Surrogate-model predictions

| Formula | Space group | Case | Theory | Result |
|---|---|---|---|---|
| AlN | - | Ar atom at an interstitial site carrying total charge 0, wurtzite | estimated r2SCAN | kinetic barrier to long-range diffusion 1.14 eV |
| MgO | Fm-3m | interstitially diffusing As in charge state +1, rock-salt | estimated r2SCAN | migration barrier 0.75 eV |
| silicon | - | Ti(Si) diffusing via V(Si) carrying total charge +2 | ML-predicted HSE06 | long-range migration barrier 1.9 eV |
| ZnO | - | interstitial Ti atoms [0], wurtzite | ML-estimated r2SCAN | long-range migration barrier 1.21 eV |
| polar orthorhombic HfO2 | - | In on the Hf site paired with a Hf vacancy in charge state -5 | surrogate r2SCAN | diffusion barrier 2.32 eV |
| InP | F-43m | Sr migration by the vacancy mechanism, zinc-blende, on In's site, paired with a vacancy of In, charge -4 | estimated HSE06 | kinetic barrier to long-range diffusion 2.05 eV |
| C | Fd-3m | Ga migration by the vacancy mechanism, diamond-cubic, on C's site, paired with a vacancy of C, charge +1 | ML-predicted r2SCAN | migration barrier 7.92 eV |
| Ge | Fd-3m | migration of interstitial P, diamond-cubic, charge -1 | ML-predicted r2SCAN | migration barrier 0.61 eV |